# Learned estimates of DFT results (not simulated directly)

At the ML-r2SCAN level, F₄Li₄Nb₃O₇V [Cc] shows a mean electron effective mass of 5.9 electron masses.
According to ML-r2SCAN, a dilute Bi solute in Sn [I41/amd] has a heat of solution from its element of 0.23 eV.
At the ML-r2SCAN level, intermetallic Sc₂CuAu₃ [Fmmm] shows a plasma frequency of 4.77 eV.
At the ML-r2SCAN level, CaGaIn₆Ir₂Zr [P1] shows a shear modulus of 38.8 GPa.
At the ML-HSE06 level, Br on Se's site in Y12Cu4Si6Mo2Se9O29 [I41/amd] (remark: further charges may be stable) shows a transition level above valence band (0/-1) of 2.21 eV.
According to ML-HSE06, on the structure from r2SCAN+rVV10, Na2HgC3O3 [P6/mmm] has an electronic permittivity in HSE06 of 3.00.
According to ML-r2SCAN, Ga3Ti on amorphous HfO2 (remark: a learned potential made the glass) has a unrelaxed work of separation of 1.18 J/m².
According to ML-r2SCAN, sodium ruthenium oxide (Na₃RuO₄) [P2/c] has an electronic permittivity of 4.50.